These calculated values have been blurred a little, so none is exact

3C-SiC, single O atom replacing C next to the O_C substitutional defect by approximate HSE06 -> binding energy, neutral complex from neutral partners 0.46 eV
2H-WSe2, nitrogen substituting for selenium paired with niobium at a tungsten site by approximate HSE06 -> binding energy associated with N_Se(-1) + Nb_W(-1) → N_Se–Nb_W(-2) -0.37 eV
monoclinic HfO2, Si on Hf's site next to a vacancy of Hf by approximate HSE06 (remark: the host may rearrange around Si_Hf–v_Hf(0); Si_Hf–v_Hf can rearrange into a lower defect; the host may rearrange around v_Hf(0)) -> binding energy (positive if they attract) (Si_Hf(0) + v_Hf(0) → Si_Hf–v_Hf(0)) 1.19 eV
A-La2O3, Hf replacing a La atom next to an extra, interstitial O atom by approximate HSE06 (remark: a level of Hf_La(0) may be missing) -> binding energy for all-neutral constituents 2.16 eV
Cu2O (Pn-3m), interstitial B atoms in charge state -1, cuprite by approximate r2SCAN (remark: The program warned of excitonic_instability at the lowest form or on the highest hop, so an electronic state may not be the lowest; The lowest form's or the saddle's largest moves, in the smaller cell and then in HSE06, add up to over 0.8 Å, so HSE06's value is less sure) -> migration enthalpy (in all three dimensions) 2.2 eV
β-Ga2O3, +1 state of interstitial Cl by approximate r2SCAN -> migration barrier (along [0 1 0]) 0.13 eV
bixbyite In2O3, complex of one Zr atom in place of a host In atom and C on the O sublattice at nearest-neighbour separation by approximate HSE06 (remark: C_O–Zr_In(+7) may not be converged; C_O(+6) may not be converged) -> binding energy (positive if they attract) (Fermi level at the host's own trapped hole's level) -2.67 eV
alpha-quartz SiO2, N_O-P_Si pair by approximate HSE06 (remark: the host may rearrange around N_O–P_Si(-2)) -> Fermi-level-dependent binding energy at the conduction band's bottom 0 eV
rutile TiO2, F_O-V_Ti pair by approximate HSE06 (remark: sensitive to the host's soft mode; F_O–v_Ti can rearrange into a lower defect) -> binding energy of the -3 complex 0.17 eV
silicon, boron on the silicon site paired with phosphorus on the silicon site by approximate HSE06 -> Fermi-level-dependent binding energy at mid-gap 0.25 eV
GaN, Ti in interstitial configuration carrying total charge +2, wurtzite, unpaired electrons: 2 by approximate r2SCAN (remark: If the spin changes on the way, to 0 unpaired electrons, the barrier in r2SCAN could be as low as 1.26 eV; If the spin changes on the way, to 0 unpaired electrons, the barrier in HSE06 could be as low as 1.52 eV) -> migration enthalpy (within the (0 0 1) plane) 1.75 eV
wurtzite AlN (P63mc), C substituting for N paired with a Zr atom occupying an Al site by approximate HSE06 -> fixed-charge binding energy for C_N(0) + Zr_Al(+1) → C_N–Zr_Al(+1) -0.06 eV
monoclinic ZrO2 (P21/c), La on Zr's site next to interstitial F by approximate HSE06 (remark: the host may rearrange around La_Zr–F_i(0)) -> ε(0/-2) − E_V 2.13 eV
bixbyite Y2O3, vacancy-assisted Ge on Y sites (with V_Y) in the -2 charge state by approximate HSE06 -> rate-limiting migration barrier (in all three dimensions) 2.56 eV
zinc-blende BN, missing N atom beside the B vacancy by approximate HSE06 -> ε(-1/-2) above the valence band maximum 2.03 eV
Hf0.5Zr0.5O2 in hafnia's polar orthorhombic form, with Hf and Zr in alternate (001) planes, C substituting for O with a single Y atom replacing Zr as its nearest neighbour by approximate HSE06 -> binding energy for C_O(0) + Y_Zr(-1) → C_O–Y_Zr(-1) -0.15 eV
TiN (Fm-3m), Cr migration by the vacancy mechanism, rock-salt, on Ti's site, paired with a vacancy of Ti by approximate r2SCAN (remark: The lowest form has the vacancy as far from the guest as the definition allows, so they may repel, and be kept together only by the definition) -> migration barrier (in all three dimensions) 4.08 eV
quartz-type GeO2, vacant oxygen site by approximate HSE06 -> transition level above valence band (+2/0) 2.74 eV
Al2O3 (R-3c), diffusing K interstitials in charge state +1, corundum by approximate HSE06 -> migration energy (within the (0 0 1) plane) 2.44 eV
zinc-blende GaAs, nearest-neighbour pair of Ga substituting for As and a single C atom replacing As by approximate HSE06 -> association energy for C_As(-1) + Ga_As(+1) + h⁺ → C_As–Ga_As(+1) 0.17 eV
zircon, ZrSiO4, nearest-neighbour pair of the N_O substitutional defect and N occupying one O site by approximate HSE06 -> association energy for N_O(0) + N_O(+1) → N_O–N_O(+1) 2.36 eV
rock-salt MgO, N on O's site next to Ti on Mg's site by approximate HSE06 -> transition level above valence band (+1/0) 3.79 eV
rutile SnO2, 1NN complex of Al substituting for Sn with the O monovacancy by approximate HSE06 -> binding energy (positive if they attract) (Fermi level at the conduction band's bottom) 0.58 eV
GaP, +1 state of Ag_i, zinc-blende by approximate r2SCAN -> migration energy (in all three dimensions) 0.03 eV
diamond (C), Si on C's site next to Sn on C's site by approximate HSE06 -> +2/+1 transition level relative to the CBM (downward) 4.32 eV
YOF (R-3m), Be_Y bound to a nearest-neighbour Y vacancy [-4], rhombohedral by approximate r2SCAN (remark: The guest and the vacancy have formal charges of one sign, so they may repel, and be kept together only by the definition; The lowest form's or the saddle's largest moves, in the smaller cell and then in HSE06, add up to over 0.8 Å, so HSE06's value is less sure) -> migration energy (within the (0 0 1) plane) 2.67 eV
ZnTe (F-43m), H interstitial with charge -1, zinc-blende by approximate r2SCAN -> energy barrier for diffusion (excluding formation) (in all three dimensions) 0.77 eV